# Output of a DFT surrogate for real and hypothetical materials

[ML-r2SCAN+rVV10] LiFeI4O12 (2L) (remark: this method failed a lab check): work of separation = 0.634 J/m^2
[ML-DFT (r2SCAN)] Sr4Ba3Si in R-3m, No. 166: modulus of rigidity = 7.6 GPa
[ML-DFT (r2SCAN)] C dissolved in Co (hcp) at 850 K: GB segregation free energy = -0.54 eV
[ML-r2SCAN+rVV10] AgHgTeCl in Pmma, No. 51, (001) face: surface energy per unit area = 0.25 J/m^2
[ML-r2SCAN+rVV10] Ca2La2MgTi3O12 in P1, No. 1: me* = 1.06 m_0
[ML-hybrid DFT (HSE06)] amorphous Al60Sc26S14 oxide (remark: a learned potential made the glass): estimated band gap Eg including band-tail states = 5.46 eV
[ML-r2SCAN+rVV10] a-Ga0.67Sn0.18Si0.15O1.665 (remark: a learned potential made the glass): mass density = 5.05 g/cm3
[ML-r2SCAN with HSE06 band edges] BaGa2Si2O8 in C2/c, No. 15, Si-site Al (remark: further charges may be stable): (1−/0) acceptor level above the valence band = 1.52 eV
[ML-r2SCAN with HSE06 band edges] LaIr2 on O-terminated diamond(001) (remark: this method failed a lab check): n-SBH = 3.93 eV
[ML-r2SCAN+rVV10] Ag2CdSiTe4 in I-42m, No. 121, neutral Ag-site vacancy, Ag-rich conditions: energy of formation = 0.14 eV
[ML-r2SCAN+rVV10 on a learned potential's paths] In3AlSb4 in P-43m, In migration by the vacancy mechanism, charge: 3, path: the easiest: diffusion barrier = 1.41 eV
[ML-DFT (r2SCAN)] NbNi3 on ZnSe(001): specific interfacial energy = 1.23 J/m^2